| compound | space group | system | method | remark | result |
|---|---|---|---|---|---|
| P6/mmm YSi2(10-11) on Fd-3m Ge(100) | - | - | ML-r2SCAN+rVV10 with HSE06 band edges | this method failed a lab check | electron barrier height 0.6 eV |
| Cd3In2Si2P4S4 | P-4, No. 81 | neutral S vacancy defect (Vac_S), μ_S at the S-rich limit | ML-r2SCAN | - | formation energy E_f 2.6 eV |
| ZnP6N12H4 | Cmce | - | ML-r2SCAN | - | ε∞ 3.9 |
| La2Zr2O7 | Fd-3m | Y on Zr's site, in the growth that favours it most | ML-r2SCAN with HSE06 band edges | further charges may be stable | formation energy (EF = Eg/2) -0.2 eV |
| La6GaCu4Ru5 | P2/m | - | ML-r2SCAN | - | bulk elastic modulus 82 GPa |
| ZrNi | Pm-3m, No. 221 | (221) facet | ML-r2SCAN | - | E_surf 1.8 J m⁻² |
| TlAgTeF6 | P3, No. 143 | - | ML-r2SCAN | - | me* 1.3 mₑ |
| a-Sc0.8Si0.2O1.16N0.29 in contact with GaN | - | - | ML-r2SCAN with hybrid band edges | a learned potential made the glass; this method failed a lab check | conduction band offset (barrier for electrons) 1.8 eV |
| KTaMo2Se6 | P-62m, No. 189 | (11-21) facet, from the bulk band edges | ML-HSE06 | - | ionisation energy 5.1 eV |
| stannite CuZn2GaS4 | - | - | ML-G₀W₀@HSE06 with spin-orbit coupling | - | predicted VBM–CBM gap 3.1 eV |
| bilayer HfTeS | - | - | ML-r2SCAN+rVV10 | this method failed a lab check | W_sep 0.28 J m⁻² |
| Bi2O3(SeO4) | P1, No. 1 | neutral O vacancy defect (Vac_O), μ_O at the O-rich limit | ML-r2SCAN | - | formation energy E_f 0.0 eV |
| Sc2GaN3 | P-3m1, No. 164 | - | ML-HSE06 | - | predicted VBM–CBM gap 2.1 eV |
| NaBa2Ni3O6 | C2/m, No. 12 | - | ML-r2SCAN+U | - | shear modulus G 36 GPa |
| PdMnTeO6 | P-31c | - | ML-HSE06 | - | predicted VBM–CBM gap 2.3 eV |
| ZrRhGa | Cmcm, No. 63 | (130) facet | ML-BEEF-vdW, on RPBE's structures | - | H adsorption energy (BEEF-vdW) -0.6 eV |
| a-B2O3 in contact with InAs | - | - | ML-r2SCAN with hybrid band edges | a learned potential made the glass; this method failed a lab check | conduction band offset (barrier for electrons) 5.1 eV |
| Sb3Ta/a-HfO2 | - | - | ML-r2SCAN | a learned potential made the glass | work of separation W_sep without relaxation 0.3 J m⁻² |
| MgGa2Te3Se | P1 | (010) surface, from the bulk band edges | ML-r2SCAN+rVV10 | - | ionisation energy 5.7 eV |
| Ca2AuZn2 | Immm, No. 71 | (001) facet | ML-RPBE | - | RPBE-calculated hydrogen adsorption energy ΔE_H* -0.1 eV |
| Rb3SiS4 | I-42m | - | ML-r2SCAN | - | ΔEf -1.2 eV atom⁻¹ |
| Zn–Si–Ti–O glass (25 at.% Zn, 13.3 at.% Si, 3.3 at.% Ti and 58.3 at.% O) | - | - | ML-r2SCAN with HSE06's shift | a learned potential made the glass; this method failed a lab check | predicted Tauc gap 4.0 eV |
| Zn2VN3 | Cmc2_1, No. 36 | - | ML-r2SCAN | - | ε∞ 8 |
| YInMo3O8 | R-3m, No. 166 | - | ML-TASK | - | predicted VBM–CBM gap 0.9 eV |
| TbFe2TiB2 | R-3m | - | ML-r2SCAN | 4f levels left out | predicted VBM–CBM gap 0.0 eV |
| interface of In0.5Ga0.5As0.9375P0.0625 with AlGaSb (Al fraction 0.375) grown on Al0.625Ga0.375Sb(001) | - | - | ML-HSE06 with spin–orbit coupling | this method failed a lab check | valence band offset (In0.5Ga0.5As0.9375P0.0625 relative to Al0.375Ga0.625Sb) -0.2 eV |
| La2W2C3 | P21/c | - | ML-PBEsol | - | predicted VBM–CBM gap 0.0 eV |
| Cs8Na3La3I5Cl15 | Pnma | - | ML-HSE06 | - | predicted VBM–CBM gap 4.8 eV |
| SrTePd2 | P4/mmm | - | ML-r2SCAN | - | predicted VBM–CBM gap 0.0 eV |
| Cd(0001) on ReO3(110) (rhenium trioxide structure) | - | - | ML-r2SCAN+rVV10 | this method failed a lab check | ideal work of separation 0.6 J m⁻² |
| Pt(111)–LiGaO2(100) interface | - | - | ML-r2SCAN+rVV10 | this method failed a lab check | ideal work of separation 1.9 J m⁻² |
| Ga2Al2GeO8 | C2/m, No. 12 | - | ML-r2SCAN | - | bulk elastic modulus 190 GPa |